Machine-learning estimates:

ML-DFT-r2SCAN gives RhVPt4 (P4/mmm) a plasma frequency of 5.96 eV.
ML-r2SCAN+rVV10 predicts that Ta3Se4S2 (P3m1) has a plasma frequency of 1.79 eV.
ML-r2SCAN+rVV10 gives Ba4HfI4 (C2/m) a plasma frequency of 1.15 eV.
ML-DFT-r2SCAN predicts that Y3Al (Pmm2) has a plasma frequency of 2.32 eV.
ML-DFT-r2SCAN predicts that Mg2EuSi2 (P4/mmm) has a plasma frequency of 2.45 eV.
ML-DFT-r2SCAN gives Nb24Fe3Si4Sn (Pm-3) a plasma frequency of 2.38 eV.
ML-DFT-r2SCAN gives Lu2ZrAl2VSi12 (P2/m) a plasma frequency of 2.88 eV.
ML-r2SCAN, from the Fermi surface predicts that Hf2Te3 (P-4m2) has a mean plasma frequency of 2.43 eV.